{"compound": "La2W2C3", "space_group": "P21/c", "method": "ML-DFT-r2SCAN", "isochoric specific heat at 298 K [J/(g K)]": 0.20}
{"compound": "monoclinic Ga₂Au₂Te₃S", "space_group": "C2, No. 5", "system": "Ni-on-Au substitution", "method": "ML-r²SCAN+rVV10, against HSE06's band edges", "defect's deepest level, from the nearer band edge [eV]": 0.42}